Specification: ML-estimated dielectric constant of Co2Ba3O6, 15.7

Ta4Sr3Pb2O15 [P-3m1] (room temperature) — ML-estimated static dielectric constant: 79

- PrSb3O9: ML-estimated ε_0 ~ 15.4